# Output of a DFT surrogate for possibly hypothetical materials (not calculations)

ML-DFT-r2SCAN run on Nb6C5 on InP(001) finished: interfacial energy γ = 0.8 J/m^2